Task: estimate the ML-r2SCAN meta-GGA result for InSbS₄ [P2₁/c] (remark: without LO-TO splitting).
Answer: ω_max(Γ) 372 cm-1

Q: What does ML-r2SCAN+U give for FeGa₂O₄ [I4₁/amd] (remark: without LO-TO splitting)?
A: The ω_max(Γ) is 684 cm-1.

Q: What does ML-r2SCAN meta-GGA give for CsAu₃O₂ [P-3m1] (remark: without LO-TO splitting)?
A: The ω_max(Γ) is 577 cm-1.

Task: estimate the ML-r2SCAN meta-GGA result for LuTaSn₂O₈ [I-4m2] (remark: without LO-TO splitting).
Answer: ω_max(Γ) 819 cm-1

Q: What does ML-r2SCAN meta-GGA give for Ba₂SnO₃ [Pnma] (remark: without LO-TO splitting)?
A: The ω_max(Γ) is 571 cm-1.

Task: estimate the ML-r2SCAN+rVV10 result for HgZnSe₂ [P4/mbm] (remark: without LO-TO splitting).
Answer: ω_max(Γ) 233 cm-1

Task: estimate the ML-r2SCAN+rVV10 result for CsYTe2 [R-3m] (remark: without LO-TO splitting).
Answer: ω_max(Γ) 170 cm-1

Q: What does ML-r2SCAN meta-GGA give for Ba₂CeTa₂N₆ [I4/mmm] (remark: without LO-TO splitting)?
A: The ω_max(Γ) is 807 cm-1.

Q: What does ML-r2SCAN meta-GGA give for Ru7Pd3 [Imm2] (remark: without LO-TO splitting)?
A: The ω_max(Γ) is 264 cm-1.

Q: What does ML-r2SCAN meta-GGA give for KRb3WO5 [C2/m] (remark: without LO-TO splitting)?
A: The ω_max(Γ) is 853 cm-1.

Q: What does ML-r2SCAN+rVV10 give for Mg3Sc2Cr2Co2S12 [P-1] (remark: without LO-TO splitting)?
A: The ω_max(Γ) is 390 cm-1.

Task: estimate the ML-r2SCAN+rVV10 result for Cs₃EuSb₄WO₁₂ [P-3m1] (remark: without LO-TO splitting).
Answer: ω_max(Γ) 860 cm-1

Task: estimate the ML-r2SCAN+U result for ZnZrO(PO4) [Cc] (remark: without LO-TO splitting).
Answer: ω_max(Γ) 1097 cm-1

Q: What does ML-HSE06 hybrid DFT give for MgTi₃O₇ [Cc] (remark: without LO-TO splitting)?
A: The ω_max(Γ) is 853 cm-1.

Task: estimate the ML-r2SCANh result for LaBi₃O₆ [C2/c] (remark: without LO-TO splitting).
Answer: ω_max(Γ) 624 cm-1

Task: estimate the ML-r2SCAN+rVV10 result for CsPuF₅ [C2/c] (remark: without LO-TO splitting).
Answer: ω_max(Γ) 544 cm-1